Surrogate-model predictions

According to ML-HSE06, N on C's site next to interstitial vanadium (V, which isn't a vacancy) in C (space group Fd-3m) has a complex binding energy for N(C) (q = 0) + vanadium(i) (q = 0) ⇌ (N(C)–vanadium(i)) (q = 0) (positive = bound) of 3.8 eV.
According to ML-HSE06, Pt on Ge's site next to interstitial F in diamond-cubic Ge (space group Fd-3m) has a complex binding energy for Fermi energy at the conduction band edge (positive = bound) of 0.18 eV.
According to surrogate HSE06, the titanium-fluorine pair (Ti(Ga)–F(i)) in zinc blende GaSb has a complex binding energy for Fermi energy at the conduction band edge (positive = bound) of 0.5 eV.
At the surrogate HSE06 level, C on Si's site next to Sn on C's site in 4H-SiC (space group P63mc) (remark: shallow levels aren't counted) shows a (2+/1+) charge transition level above the VBM of 0.38 eV.
According to ML-predicted HSE06, the niobium-phosphorus pair (Nb(Hf)–P(Hf)) in baddeleyite-type HfO2 has a complex binding energy for Fermi energy at the conduction band edge (positive = bound) of -0.19 eV.
At the ML-HSE06 level, Hf on Al's site next to interstitial Cl in wurtzite AlN (space group P63mc) shows a complex binding energy for Hf(Al) (q = +1) + Cl(i) (q = 0) ⇌ (Hf(Al)–Cl(i)) (q = +1) (positive = bound) of 0.63 eV.
At the ML-r2SCAN level, Sc migration by the interstitial mechanism in ZnSe (space group F-43m) (zinc-blende, charge +3) shows a migration barrier of 1.36 eV.
At the surrogate HSE06 level, a vacancy of O next to a vacancy of O in MgO (space group Fm-3m) (remark: shallow levels aren't counted) shows a (2+/1+) charge transition level above the VBM of 3.26 eV.
At the ML-HSE06 level, Ca on La's site next to Mo on La's site in rhombohedral LaAlO3 (space group R-3c) shows a complex binding energy for Ca(La) (q = -1) + Mo(La) (q = 0) ⇌ (Ca(La)–Mo(La)) (q = -1) (positive = bound) of 0.05 eV.
At the ML-predicted HSE06 level, the tantalum-cobalt pair (Ta(Al)–Co(i)) in α-Al2O3 (space group R-3c, rhombohedral) (remark: shallow levels aren't counted) shows a (1+/0) charge transition level above the VBM of 6.29 eV.
According to ML-HSE06, Ag on Zn's site next to Be on Zn's site in wurtzite ZnO (space group P63mc) has a complex binding energy for neutral defects (positive = bound) of 0.32 eV.
At the ML-predicted HSE06 level, the beryllium-copper pair (Be(i)–Cu(i)) in cubic CaF2 (space group Fm-3m, cubic) shows a complex binding energy for Be(i) (q = +2) + Cu(i) (q = +1) ⇌ (Be(i)–Cu(i)) (q = +3) (positive = bound) of -0.56 eV.
According to ML-predicted HSE06, the iodine-vacancy pair (I(S)–V(S)) in cubic ZnS has a complex binding energy for I(S) (q = +1) + V(S) (q = +2) ⇌ (I(S)–V(S)) (q = +3) (positive = bound) of -0.56 eV.
At the ML-HSE06 level, Ag on In's site next to Zr on In's site in zinc-blende InP (space group F-43m) (remark: shallow levels aren't counted) shows a (0/1-) charge transition level above the VBM of 0.29 eV.
At the surrogate HSE06 level, In on Ga's site next to La on Ga's site in β-Ga2O3 (space group C2/m) shows a complex binding energy for Fermi energy at mid-gap (positive = bound) of -0.01 eV.
According to ML-predicted HSE06, Ge on Zr's site next to Si on Zr's site in monoclinic ZrO2 (space group P21/c) has a complex binding energy for Ge(Zr) (q = 0) + Si(Zr) (q = 0) ⇌ (Ge(Zr)–Si(Zr)) (q = 0) (positive = bound) of 0.61 eV.
According to surrogate r2SCAN, bromine diffusing interstitially in tetragonal ZrSiO4 (space group I41/amd, tetragonal) (zircon-type, singly positive) has a migration barrier of 0.24 eV.
At the ML-predicted HSE06 level, Ag incorporated on the Ce sublattice complexed with Na incorporated on the Ce sublattice in ceria (CeO2) (remark: shallow levels aren't counted) shows a (2-/3-) charge transition level above the VBM of 1.47 eV.
At the ML-predicted HSE06 level, the copper-copper pair (Cu(i)–Cu(i)) in α-quartz SiO2 (remark: shallow levels aren't counted) shows a (2+/0) charge transition level above the VBM of 4.11 eV.
According to surrogate HSE06, the hafnium-nitrogen pair (Hf(Sn)–N(i)) in rutile SnO2 (space group P42/mnm, tetragonal) has a complex binding energy for Fermi energy at the valence band edge (positive = bound) of 0.48 eV.
According to ML-estimated r2SCAN, tantalum diffusing interstitially in hexagonal MoS2 (space group P63/mmc, hexagonal) (bulk 2H, doubly positive) has a migration barrier of 1.57 eV.
According to ML-HSE06, the gallium-oxygen pair (Ga(Si)–O(N)) in β-Si3N4 (remark: shallow levels aren't counted) has a (0/2-) charge transition level above the VBM of 4.66 eV.
At the surrogate HSE06 level, the phosphorus-strontium pair (P(O)–Sr(La)) in hexagonal La2O3 (remark: shallow levels aren't counted) shows a (2+/0) charge transition level above the VBM of 2.6 eV.
At the ML-estimated HSE06 level, Ca on B's site next to Mn on B's site in BN (space group F-43m) (remark: shallow levels aren't counted) shows a (0/1-) charge transition level above the VBM of 2.62 eV.